Estimates, from a fitted model

# ML-estimated electron affinity [electron volts]
Cs<sub>2</sub>Se: 0.47
Sc<sub>2</sub>Se<sub>3</sub> (I-43d, No. 220): 4.10
SrAg2SnSe4: 4.34
La<sub>0.92</sub>Nd<sub>0.08</sub>Se<sub>1.95</sub> (P4/nmm, No. 129): 3.78
Sn<sub>0.83</sub>Al<sub>0.17</sub>O<sub>2</sub>: 5.76
Zn<sub>0.5</sub>Sn<sub>1.5</sub>N<sub>2</sub>: 4.19
MgCu<sub>2</sub>SnSe<sub>4</sub>: 4.62
SnPd<sub>3</sub>Br<sub>2</sub>Cl<sub>6</sub>: 4.87